single-layer hafnium diselenide contacted by platinum ditelluride by ML-r2SCAN+rVV10 → energy per unit area to separate the interface into unrelaxed slabs 0.3 J/m^2
single-layer zirconium disulfide contacted by titanium nitride (100) by ML-r2SCAN+rVV10 → energy per unit area to separate the interface into unrelaxed slabs 1.1 J/m^2
single-layer tin disulfide contacted by PtTe by ML-r2SCAN+rVV10 → energy per unit area to separate the interface into unrelaxed slabs 0.3 J/m^2
single-layer gallium(II) sulfide contacted by tantalum nitride (100) by ML-r2SCAN+rVV10 → energy per unit area to separate the interface into unrelaxed slabs 2.1 J/m^2
single-layer germanium selenide contacted by zinc (0001) by ML-r2SCAN+rVV10 → energy per unit area to separate the interface into unrelaxed slabs 0.6 J/m^2
monolayer PbI2 on Mg(0001) by ML-r2SCAN+rVV10 → energy per unit area to separate the interface into unrelaxed slabs 0.2 J/m^2
single-layer zirconium disulfide contacted by zirconium silicon sulfide by ML-r2SCAN+rVV10 → energy per unit area to separate the interface into unrelaxed slabs 0.3 J/m^2
single-layer tin monoxide contacted by zinc (101̄0) by ML-r2SCAN+rVV10 → energy per unit area to separate the interface into unrelaxed slabs 0.4 J/m^2
single-layer MoSSe (Se side down) contacted by hafnium ditelluride by ML-r2SCAN+rVV10 → energy per unit area to separate the interface into unrelaxed slabs 0.3 J/m^2
monolayer α-In2Se3 (tetrahedral In down) on Ni(100) by ML-r2SCAN+rVV10 → energy per unit area to separate the interface into unrelaxed slabs 3.6 J/m^2
monolayer ZrS3 on Al(100) by ML-r2SCAN+rVV10 → energy per unit area to separate the interface into unrelaxed slabs 0.7 J/m^2
single-layer zirconium disulfide contacted by tungsten disilicide (110) by ML-r2SCAN+rVV10 → energy per unit area to separate the interface into unrelaxed slabs 1.0 J/m^2
single-layer germanium selenide contacted by tungsten (110) by ML-r2SCAN+rVV10 → energy per unit area to separate the interface into unrelaxed slabs 4.1 J/m^2
single-layer MoSSe (Se side down) contacted by lead (111) by ML-r2SCAN+rVV10 → energy per unit area to separate the interface into unrelaxed slabs 0.4 J/m^2
single-layer gallium selenide contacted by palladium ditelluride by ML-r2SCAN+rVV10 → energy per unit area to separate the interface into unrelaxed slabs 0.2 J/m^2
single-layer molybdenum disulfide contacted by niobium diselenide by ML-r2SCAN+rVV10 → energy per unit area to separate the interface into unrelaxed slabs 0.3 J/m^2